Calculated results with some random noise added

alpha-Al2O3 in R-3c, Ga on Al's site next to N on O's site
functional: approximate hybrid DFT (HSE06)
binding energy (positive if they attract) (between neutral defects): 0.21 eV

alpha-GaN, C<sub>Ga</sub>–Fe<sub>Ga</sub> complex
functional: approximate hybrid DFT (HSE06)
binding energy (positive if they attract) (between neutral defects): 1.34 eV

4H-SiC in P63mc, S on C's site next to interstitial O
functional: approximate hybrid DFT (HSE06)
remark: S_C–O_i(+2) is lower with its parts further apart
binding energy (positive if they attract) (S_C(+2) + O_i(0) → S_C–O_i(+2)): -0.35 eV

zinc blende BN, Si<sub>B</sub>–H<sub>i</sub> complex
functional: approximate hybrid DFT (HSE06)
binding energy (positive if they attract) (Si_B(+1) + H_i(+1) → Si_B–H_i(+2)): -1.2 eV

hafnium zirconium oxide HfZrO<sub>4</sub> in Pc, C<sub>O</sub>–F<sub>O</sub> complex, an ordered alloy
functional: approximate hybrid DFT (HSE06)
binding energy (positive if they attract) (C_O(0) + F_O(+1) → C_O–F_O(+1)): 0.17 eV

monoclinic ZrO2 in P21/c, N on O's site next to Sc on Zr's site
functional: approximate hybrid DFT (HSE06)
remark: N_O–Sc_Zr(+4) may not be converged; the host may rearrange around Sc_Zr(+1)
binding energy (positive if they attract) (Fermi level at the host's own trapped hole's level): 0.91 eV

monoclinic Ga<sub>2</sub>O<sub>3</sub>, V<sub>Ga</sub>–V<sub>O</sub> complex
functional: approximate hybrid DFT (HSE06)
remark: v_Ga–v_O can rearrange into a lower defect; v_Ga can rearrange into a lower defect
binding energy (positive if they attract) (v_Ga(-3) + v_O(+2) → v_Ga–v_O(-1)): 3.84 eV

monoclinic HfO<sub>2</sub>, Al<sub>Hf</sub>–Nb<sub>Hf</sub> complex
functional: approximate hybrid DFT (HSE06)
binding energy (positive if they attract) (Al_Hf(-1) + Nb_Hf(-1) → Al_Hf–Nb_Hf(-2)): 0.08 eV

alpha-quartz SiO<sub>2</sub>, B<sub>Si</sub>–Zr<sub>Si</sub> complex
functional: approximate hybrid DFT (HSE06)
binding energy (positive if they attract) (between neutral defects): 0.81 eV